Rough figures, taken from calculations and perturbed at random

| crystal | system | functional | result |
|---|---|---|---|
| wurtzite BeO | F-on-O substitution paired with the H interstitial at nearest-neighbour distance | approximate HSE06 | binding energy for F_O(+1) + H_i(-1) → F_O–H_i(0) 1.57 eV |
| wurtzite AlN | He_i(0) | approximate HSE06 | migration barrier (along [0 0 1]) 1.65 eV |